1. interface of Ga0.625In0.375As with In0.5Al0.5As0.625Sb0.375 grown on InP(001): ML-HSE06 + spin-orbit coupling (remark: this method failed a lab check) valence-band offset (In0.375Ga0.625As minus In0.5Al0.5As0.625Sb0.375) -0.20 eV
2. U2Ni21B6 (111) in Fm-3m: an ML model of the study of adsorption in HSE06 (starting from r2SCAN's structures) HSE06 adsorption energy of CO -1.82 eV
3. LaSe(100) covered by CuAl(10-1): ML-r2SCAN+rVV10 (remark: this method failed a lab check) interface separation energy 1.58 J/m²
4. ScIn3/Ge(110) metal-semiconductor junction: ML-r2SCAN with HSE06 band edges (remark: this method failed a lab check) barrier height ΦBn 0.45 eV
5. TaB on BAs(001): ML-r2SCAN interfacial energy per unit area (γ_int) 2.24 J/m²
6. InHF2 in C2/c: ML-r2SCAN ε_elec from r2SCAN 2.99
7. Ta15Al19Ga4Ag2 in P42/nmc: ML-r2SCAN unscreened plasma frequency 2.59 eV
8. CaAl2/Si(110) metal-semiconductor junction: ML-r2SCAN interfacial energy per unit area (γ_int) 0.63 J/m²
9. amorphous Y12Ga21S67: an ML model of a learned potential density (d) 3.34 g/cm^3
10. BiIn3Te6 in R3m: ML-r2SCAN ε_elec from r2SCAN 17.3
11. LiCl(100)/Zr3GeO8(101) junction: ML-r2SCAN+rVV10 with HSE06 band edges valence-band offset (LiCl minus Zr3GeO8) -0.07 eV
12. PdPtCuGe2 in P4/nmm, (001) surface: ML-r2SCAN work function φ 4.67 eV
13. Au4Ni5 in P4/mmm, (101) surface: ML-r2SCAN work function φ 4.85 eV
14. interface of GaP0.125As0.875 with In0.5Ga0.5As0.1875P0.8125 grown on GaAs(001): ML-HSE06 + spin-orbit coupling (remark: this method failed a lab check) conduction-band offset (In0.5Ga0.5As0.1875P0.8125 minus GaAs0.875P0.125) 0.00 eV
15. ScSe/Ge(111) metal-semiconductor junction: ML-r2SCAN interfacial energy per unit area (γ_int) 0.23 J/m²
16. HfSe2O8 in C2/c, native Hf interstitial: ML-r2SCAN with HSE06 band edges (remark: further charges may be stable) (0/+) level relative to the valence band maximum 3.10 eV
17. GaAlP2S8 in P222, Pt substitutional on Ga: ML-r2SCAN+rVV10 with HSE06 band edges (remark: further charges may be stable) (0/+) level relative to the valence band maximum 0.63 eV
18. non-crystalline Ta-La-Sr-O (cation ratio Ta:La:Sr = 58:32:10): ML-r2SCAN+rVV10 (remark: a learned potential made the glass) mass per unit volume 7.16 g/cm^3
19. Y2Ge3O9 in P63/m, (21-30) surface: ML-r2SCAN surface energy per unit area 1.03 J/m²
20. KCr(TeO3)2 (11-23) in R3, from the bulk band edges: ML-HSE06 ionization energy 6.14 eV
21. Ru5Si3(100)/BaSe3(001) contact: ML-r2SCAN+rVV10 with HSE06 band edges (remark: this method failed a lab check) barrier height ΦBn 0.68 eV
22. YBiO2Br2 in P4mm, Si substitutional on Y: ML-HSE06 (remark: further charges may be stable) (−/0) level relative to the valence band maximum 3.10 eV
23. Pt(111)/single-layer PdS2 junction: ML-r2SCAN+rVV10 rigid work of separation 1.49 J/m²
24. CsNiO2 (110) in C2/m: ML-r2SCAN ionization energy 2.95 eV
25. Zr4C2BiAs in Cmcm: ML-HSE06 predicted Eg 0.00 eV
26. non-crystalline magnesium-tellurium-selenium (10 at.% Mg, 39 at.% Te and 51 at.% Se): ML-r2SCAN with HSE06's shift (remark: a learned potential made the glass; this method failed a lab check) predicted optical band gap Eg from the Tauc plot 0.88 eV
27. Ti2AlN(0001) covered by Ti5Si3(0001): ML-r2SCAN+rVV10 (remark: this method failed a lab check) interface separation energy 4.27 J/m²
28. Zr impurity in Al at T = 400 K: ML-r2SCAN grain-boundary segregation free energy ΔG_seg -0.47 eV
29. MnBe2Al7Ga7Te3P7 in P-42m: ML-r2SCAN+rVV10 (remark: without LO-TO splitting) top zone-centre optical mode 488 cm⁻¹
30. non-crystalline germanium-silicon-selenium-sulfur (7 at.% Ge, 25 at.% Si, 55 at.% Se and 13 at.% S): ML-r2SCAN+D3 (remark: a learned potential made the glass) ΔE_form -0.37 eV atom⁻¹
31. Tm2TiO5 in C2/c, (11-2) surface: ML-RPBE C adsorption energy (RPBE) 4.37 eV
32. interface of AlSb0.125As0.875 with Ga0.875Al0.125As grown on GaAs0.9375P0.0625(001): ML-HSE06 + spin-orbit coupling (remark: this method failed a lab check) conduction-band offset (Al0.125Ga0.875As minus AlAs0.875Sb0.125) 0.08 eV